W(110) deposited on C(110) (diamond structure); ML-r2SCAN+rVV10 (remark: this method failed a lab check); work of separation: 5.75 J/m2
K(110) deposited on Ti2N(101) (anti-rutile type); ML-r2SCAN+rVV10 (remark: this method failed a lab check); work of separation: 0.83 J/m2
Cu3Au(111) deposited on ScN(001) (rock salt type); ML-r2SCAN+rVV10 (remark: this method failed a lab check); work of separation: 1.48 J/m2
Bi(0001) deposited on Sr-terminated SrHfO3(101) (orthorhombic perovskite type); ML-r2SCAN+rVV10 (remark: this method failed a lab check); work of separation: 0.38 J/m2
V(110) deposited on TiSi2(111) (C49 structure); ML-r2SCAN+rVV10 (remark: this method failed a lab check); work of separation: 4.35 J/m2
Ta(110) deposited on LiNbO3(11−20) (lithium niobate type); ML-r2SCAN+rVV10 (remark: this method failed a lab check); work of separation: 2.73 J/m2
Al(111) deposited on O-terminated PdCoO2(0001) (delafossite type); ML-r2SCAN+rVV10 (remark: this method failed a lab check); work of separation: 3.94 J/m2
CuPd(110) deposited on HfO2(−111) (baddeleyite structure); ML-r2SCAN+rVV10 (remark: this method failed a lab check); work of separation: 1.29 J/m2
Al3Sc(111) on PbWO4(001) (scheelite structure); ML-r2SCAN+rVV10 (remark: this method failed a lab check); work of separation: 0.92 J/m2
Ni(111) deposited on In2O3(110) (bixbyite structure); ML-r2SCAN+rVV10 (remark: this method failed a lab check); work of separation: 1.96 J/m2
Sb(0001) deposited on Ta-terminated Ta2AlC(0001) (211 MAX type); ML-r2SCAN+rVV10 (remark: this method failed a lab check); work of separation: 2.11 J/m2
Ir(111) deposited on Mo2C(101) (ζ-Fe2N type); ML-r2SCAN+rVV10 (remark: this method failed a lab check); work of separation: 4.45 J/m2